Estimates for ideal, clean interfaces

| formula | theory | remark | work of separation [J/m²] |
|---|---|---|---|
| YNi2(100) (Fd-3m) covered by Ac(100) (Fm-3m) | ML-predicted r2SCAN+rVV10 | - | 2.42 |
| CaAgAs(10-10) (P-62m) covered by Co(0001) (P63/mmc) | ML-predicted r2SCAN+rVV10 | this method failed a lab check: work of separation | 2.4 |